Approximate values from a learned model for possibly hypothetical materials.

Calculations on Y6P5 (C2/m) with ML-DFT (r2SCAN) yield an intrinsic resistivity at 300 K of 33.3 uOhm cm.
Calculations on the (001) Ag₃GeP₇ surface (P2₁/m, monoclinic) with ML-r2SCAN+rVV10 yield an E_surf of 0.81 J/m².
Calculations on ZnO–SiO₂–WO₃ glass (79 mol% ZnO, 13 mol% SiO₂, 8 mol% WO₃) with ML-r2SCAN+rVV10 (remark: a learned potential made the glass) yield a ΔE_f of -1.90 eV/atom.
Calculations on the (001) Hg₂Ge₂As₃P surface (I4/mcm, tetragonal) with ML-r2SCAN+rVV10 yield an E_surf of 0.53 J/m².
Calculations on Cs2MnP2Se6 (P21/c) with ML-r2SCAN+rVV10 yield a predicted band-gap energy of 1.79 eV.
With ML-r2SCAN+rVV10 with HSE06 band edges, we obtain for HfSiO₄ (100) with a MgO (100) overlayer a valence band step from HfSiO₄ to MgO of 1.30 eV.
With ML-r2SCAN+rVV10, we obtain for amorphous Ni88Lu12 oxide (remark: a learned potential made the glass) an E-modulus of 104 GPa.
With ML-DFT (r2SCAN), we obtain for a neutral Pt vacancy in Sr3Pt4As4 (P-3m1) (Pt-rich) an energy of formation of 0.65 eV.
With ML-DFT (r2SCAN), we obtain for FrCs₃Sr₈ (P6/mmm, hexagonal) an E_form of 0.04 eV/atom.
Calculations on the (102) BaNiSe₂ surface (P4/nmm, tetragonal) with ML-r2SCAN+rVV10 yield an E_vac − E_F of 4.30 eV.
With ML-DFT (r2SCAN), we obtain for the (0001) InCu₂S₂ surface (P3̄m1, trigonal) an E_surf of 0.24 J/m².
Calculations on CaTi₃O(PO₄)₃ (P2₁/m, monoclinic) with ML-hybrid DFT (HSE06) yield a high-frequency relative permittivity of 3.27.
Calculations on Al0.75Ga0.25Sb/In0.5Al0.4375Ga0.0625As0.875Sb0.125 on GaAs(001) with ML-HSE06 with spin–orbit coupling (remark: this method failed a lab check) yield a valence band step from In₀.₅Al₀.₄₃₇₅Ga₀.₀₆₂₅As₀.₈₇₅Sb₀.₁₂₅ to Al₀.₇₅Ga₀.₂₅Sb of 0.68 eV.
With ML-r2SCAN+rVV10, we obtain for BeAlAsTe (Pmn2₁, orthorhombic) a shear modulus μ of 43.1 GPa.
With ML-GW (G0W0 from HSE06), we obtain for K₃RbSm₄F₁₆ (Pnma, orthorhombic) (remark: 4f levels left out) a predicted band-gap energy of 11.22 eV.
With ML-HSE06 with spin–orbit coupling, we obtain for the InAs/CdS₀.₂₅Se₀.₇₅ heterojunction, (001) orientation, at the in-plane lattice constant of GaSb (remark: this method failed a lab check) a conduction band step from InAs to CdS₀.₂₅Se₀.₇₅ of 0.34 eV.
Calculations on Sc₉Mn₂NiO₁₈ (P1, triclinic) with ML-HSE06+D3 yield a predicted band-gap energy of 2.98 eV.
With ML-r2SCAN+rVV10 with HSE06 band edges, we obtain for Sc₂S₃ (001) with an AlAs (110) overlayer a valence band step from Sc₂S₃ to AlAs of 0.99 eV.
Calculations on Al₀.₇B₀.₃O₁.₁₅N₀.₂₄ glass with ML-r2SCAN+rVV10 (remark: a learned potential made the glass) yield a ΔE_f of -2.67 eV/atom.
Calculations on SrSiCl₆ (R3̄m, rhombohedral) with ML-hybrid DFT (HSE06) yield a high-frequency relative permittivity of 3.00.
Calculations on the (0001) LaHf₂Zn₉ surface (R3̄m, rhombohedral) with ML-DFT (r2SCAN) yield an E_vac − E_F of 3.59 eV.
Calculations on PdTaBO₆ (P2/m, monoclinic) with ML-DFT (r2SCAN) yield a CBM effective mass of 0.83 m₀.
Calculations on GaAs/In0.4375Ga0.5625As0.5625P0.4375 on InP(001) with ML-HSE06 with spin–orbit coupling (remark: this method failed a lab check) yield a valence band step from In₀.₄₃₇₅Ga₀.₅₆₂₅As₀.₅₆₂₅P₀.₄₃₇₅ to GaAs of 0.25 eV.
With ML-r2SCAN+rVV10, we obtain for monolayer MoSe2 on Bi(0001) an unrelaxed separation energy per unit area of 0.29 J/m².
Calculations on the (001) CaSiGeO₅ surface (Cm, monoclinic) (from the bulk band edges) with ML-DFT (r2SCAN) yield an ionization potential (IP) of 7.01 eV.
With ML-r2SCAN+rVV10, we obtain for MgCa₃S₄ (I4̄2m, tetragonal) (remark: without LO-TO splitting) a highest phonon wavenumber at q = 0 (without LO–TO splitting) of 331 cm⁻¹.
With ML-HSE06 with spin–orbit coupling, we obtain for AlAs0.5625P0.4375/In0.375Al0.3125Ga0.3125P on GaAs(001) (remark: this method failed a lab check) a conduction band step from AlAs₀.₅₆₂₅P₀.₄₃₇₅ to In₀.₃₇₅Al₀.₃₁₂₅Ga₀.₃₁₂₅P of 0.26 eV.
Calculations on a Zr_Y center in y-Y₂Si₂O₇ with ML-DD-RSH-CAM (remark: further charges may be stable) yield a (0/−1) thermodynamic transition level above the valence band edge of 8.20 eV.
With ML-r2SCAN+rVV10, we obtain for Tl (0001) deposited on B-terminated Mo₂B (001) (CuAl2 structure) (remark: this method failed a lab check) a work of separation of 1.54 J/m².
Calculations on amorphous Si15Ga6Se79 with ML-r2SCAN+D3 (remark: a learned potential made the glass) yield a formation energy E_f of -0.22 eV/atom.
With ML-r2SCAN+rVV10, we obtain for monolayer GeSe contacted by CuZn (110) an unrelaxed separation energy per unit area of 1.12 J/m².
Calculations on β-Ga2O3/β-Al1.5Ga0.5O3 on β-Ga2O3(−201) with an ML model of a dielectric-dependent hybrid with spin–orbit coupling (remark: this method failed a lab check) yield a conduction band step from β-Ga₂O₃ to β-Al₁.₅Ga₀.₅O₃ of 1.21 eV.